These calculated values have been blurred a little, so none is exact.

Question: For vacancy-assisted diffusion of substitutional selenium on arsenic sites in zinc-blende aluminium arsenide (q=-2), what is the migration barrier (in all three dimensions) in approximate DFT-r2SCAN? Answer: about 3.24 eV.
In this work, the unrelaxed work of separation for crystalline MoTiC2 in contact with a-HfSiO4, with 2 O/nm² at the interface (remark: a learned potential made the glass) at the approximate DFT-r2SCAN level is about 1.4 J/m².
For the Cs2PtC2(10-10)/ferroelectric orthorhombic ZrO2(210) heterojunction, approximate r2SCAN+rVV10 with HSE06 band edges gives the conduction offset (film less substrate) as about -1.2 eV.
Result for C on Si's site next to a vacancy of O in α-quartz SiO2 (P3221) (remark: C_Si–v_O(0) may not be converged; C_Si–v_O(0) has rearranged away from the named sites), approximate DFT-r2SCAN level, transition level above valence band (0/-1): 5.41 eV.
According to approximate DFT-r2SCAN, the metastable transition level above valence band (0/-1) for B on Si's site next to interstitial H in beta-Si3N4 (P63/m) equals 4.5 eV.
For As- or P-site Bi at the In0.5Ga0.5P-on-GaAs(001) interface (2D concentration of 1.56×10¹⁴ atoms per cm²), the segregation energy (from the interior of GaAs) expected from approximate DFT-HSE06 is about -0.04 eV.
The entry for F on O's site next to interstitial O in cubic Y2O3 (Ia-3) (remark: the host may rearrange around F_O–O_i(0)) records the approximate DFT-HSE06 binding energy (positive if they attract) (between neutral defects) as 2.82 eV.
